Product: Rb3SmCl6
ML-estimated melting point: 1100 K
Product: K3Cd2Cl7
ML-estimated melting point: 800 K